Estimates, from a fitted model

# ML-estimated direct energy gap [electronvolts]; ML-estimated volume per atom [Å³ per atom]; ML-estimated formation enthalpy per atom [eV per atom]; ML-estimated room-temperature thermal conductivity [W m⁻¹ K⁻¹]
Gd2ZnRuO6, 1.41, 11.88, -2.6, 2.56
Cd2Fe2O7 [Fd-3m], 0.99, 11.13, -1.2, 3.74
In3Na6Se11Sn2, 2.33, 25.5, -0.9, 0.75
SrErAgO3 [Cmcm], 3.71, 15.54, -2.7, 2.05
Eu3Rb2Se8Sn2, 1.73, 31.8, -1.5, 0.83
Ca0.89Sn0.11S, 3.68, 23.1, -2.2, 2.77
K2PtSe2, 2.39, 26.9, -1.0, 1.57
(CH3NH3)3P2Br9, 3.87, 15.33, -0.43, 0.95